| Formula | Symmetry | System | Functional | Remark | Result |
|---|---|---|---|---|---|
| CaSi$_{2}$ on 4H-SiC (000$\bar{1}$) | - | - | ML-r2SCAN with HSE06 band edges | this method failed a lab check | Schottky barrier Φ$_{n}$ 2.63 eV |
| junction between β-AlIn$_{x}$Ga$_{1-x}$O$_{3}$ (x = 0.5) and β-(Al$_{x}$Ga$_{1-x}$)$_{2}$O$_{3}$ (x = 0.75), pseudomorphic on β-Al$_{0.25}$In$_{0.5}$Ga$_{1.25}$O$_{3}$(010) | - | - | an ML model of a dielectric-dependent hybrid+SOC | this method failed a lab check | E$_{c}$(second layer) - E$_{c}$(first layer) 1.18 eV |
| ScTi$_{5}$NbN$_{7}$ | I4$_{1}$/amd | - | ML-r2SCAN | - | plasma frequency 6.50 eV |
| Mn$_{12}$Zn$_{8}$W$_{15}$ | R3c | - | ML-PBEsol | - | bulk resistivity at room temperature 114 uOhm cm |
| Cr(110) on BeO(10−10) (wurtzite structure) | - | - | ML-r2SCAN+rVV10 with HSE06 band edges | - | Schottky barrier Φ$_{n}$ 4.99 eV |
| WFeCl$_{5}$ homobilayer | - | - | ML-r2SCAN+rVV10 | this method failed a lab check | separation work 0.214 J m⁻² |
| In0.9375Ga0.0625P/Al0.25Ga0.75As0.625Sb0.375 on InP(001) | - | - | ML-HSE06+SOC | this method failed a lab check | E$_{c}$(second layer) - E$_{c}$(first layer) 0.29 eV |
| Rb$_{3}$FeAu$_{5}$ | P4/nmm | gold–iron anti-site defect pair, charge: 0 | ML-r2SCAN | - | formation energy of a close antisite pair 0.47 eV |
| ZrPd$_{5}$Zn$_{4}$ | P4/mmm | - | ML-r2SCAN | - | plasma frequency 5.32 eV |
| amorphous Ga51P37Co12 oxide | - | - | ML-r2SCAN+rVV10 | a learned potential made the glass | energy of formation ΔE$_{f}$ -2.24 eV/atom |
| MgAl$_{2}$O$_{3}$Se | P1 | at a temperature of 300 K | ML-r2SCAN+rVV10 | - | lattice contribution to thermal conductivity in the isotopically pure limit 12.9 W/(m·K) |
| CuGa$_{3}$O$_{5}$ | P2$_{1}$/m | - | ML-r2SCAN+U | - | electron band mass 0.38 m_e |